These calculated values have been blurred a little, so none is exact

{"formula": "diamond cubic Si", "sg": "Fd-3m", "case": "complex of Au substituting for Si and S at a Si site", "xc": "approximate HSE06", "remark": "at or just beyond a band edge in HSE06", "transition level above valence band (+2/+1) [eV]": -0.46}
{"formula": "zinc-blende InP", "sg": "F-43m", "case": "O atom occupying a P site paired with a H atom at an interstitial site", "xc": "approximate HSE06", "remark": "O_P–H_i(0) has rearranged away from the named sites", "binding energy with pair and constituents neutral [eV]": 1.86}
{"formula": "sinoite (Si2N2O)", "case": "complex of a C atom occupying a N site and a P_Si substitution", "xc": "approximate HSE06", "binding energy with the Fermi level at the valence band's top [eV]": 0.31}
{"formula": "Al2O3", "sg": "C2/m", "case": "Si in interstitial configuration carrying total charge 0, θ-phase", "xc": "approximate r2SCAN", "migration barrier (along [0 1 0]) [eV]": 0.31}
{"formula": "wurtzite AlN", "case": "Ga_Al-Y_Al pair", "xc": "approximate HSE06", "E_B (neutral) [eV]": -0.28}
{"formula": "In0.5Ga0.5As, with In and Ga in alternate (001) planes (the real alloy is mostly random)", "case": "Te occupying one As site and substitutional Te on the As site side by side", "xc": "approximate HSE06", "binding energy for E_F pinned at the valence band's top [eV]": -0.14}
{"formula": "rock-salt MgO", "case": "+1 state of interstitially diffusing Al", "xc": "approximate HSE06", "migration enthalpy (in all three dimensions) [eV]": 1.86}
{"formula": "bixbyite Y2O3", "case": "Ca_Y-Zr_Y pair", "xc": "approximate HSE06", "0/-1 charge-state transition energy above the VBM [eV]": 5.42}